Surrogate-model predictions

## 3C-SiC, boron-on-silicon substitution next to a beryllium-on-silicon substitution
ML-HSE06 results
binding energy (positive if they attract) (B_Si(-1) + Be_Si(0) → B_Si–Be_Si(-1)): 0.54 eV

## bixbyite In2O3 (Ia-3), Be on In's site next to Mn on In's site
ML-predicted HSE06 results
remark: shallow levels aren't counted
transition level above valence band (+2/+1): 0.57 eV

## monoclinic Ga₂O₃, carbon-on-oxygen substitution next to a vanadium interstitial defect
estimated HSE06 results
binding energy (positive if they attract) (C_O(+1) + vanadium_i(+2) → C_O–vanadium_i(+3)): 0.8 eV

## monoclinic HfO₂ (P2₁/c), copper-on-hafnium substitution next to a tin-on-hafnium substitution
ML-estimated HSE06 results
binding energy (positive if they attract) (Fermi level at the conduction band's bottom): -0.67 eV

## HfZrO₄ (Pc), sodium-on-hafnium substitution next to a cobalt interstitial defect, alloy with ordered site occupancy
surrogate HSE06 results
binding energy (positive if they attract) (Na_Hf(-3) + Co_i(+2) → Na_Hf–Co_i(-1)): 1.77 eV

## ZB GaAs, oxygen-on-arsenic substitution next to a vanadium interstitial defect
estimated HSE06 results
remark: shallow levels aren't counted
transition level below conduction band (+1/0): 0.71 eV

## sapphire (Al₂O₃), calcium-on-aluminum substitution next to a lithium-on-aluminum substitution
estimated HSE06 results
binding energy (positive if they attract) (Ca_Al(-1) + Li_Al(-2) → Ca_Al–Li_Al(-3)): -0.82 eV

## zincite (ZnO), lutetium-on-zinc substitution next to a sulfur-on-oxygen substitution
ML-HSE06 results
binding energy (positive if they attract) (Lu_Zn(+1) + S_O(0) → Lu_Zn–S_O(+1)): -0.22 eV

## monoclinic ZrO₂, carbon-on-oxygen substitution next to a nitrogen interstitial defect
surrogate HSE06 results
remark: shallow levels aren't counted
transition level above valence band (+3/+2): 2.89 eV

## wurtzite GaN, boron-on-gallium substitution next to a hafnium-on-gallium substitution
estimated HSE06 results
binding energy (positive if they attract) (B_Ga(0) + Hf_Ga(+1) → B_Ga–Hf_Ga(+1)): 0.16 eV